formula & symmetry & functional & εs \\
\hline
Fe2Cu3P2N12O37 & P21/m & ML-r2SCAN+U and HSE06 & 6.26 \\
AgYbF4 & I4_1/a & ML-r2SCAN and HSE06 & 10.1 \\
RbKPb2Sb2 & P3m1 & ML-r2SCAN and r2SCAN+rVV10 & 16.0 \\
Rb8C2I3Br3 & Cm & ML-r2SCAN+rVV10 & 5.52 \\
MnInF5 & Immm & ML-DFT-r2SCAN & 7.3 \\
Fe2V4O13 (iron tetrapolyvanadate) & P2_1/c & ML-r2SCAN+U and HSE06 & 11.7 \\
Sr2AgInO4 & P4/mmm & ML-DFT-r2SCAN & 13.9 \\
MgCd2V2O8 & P2_1/c & ML-r2SCANh & 12.0 \\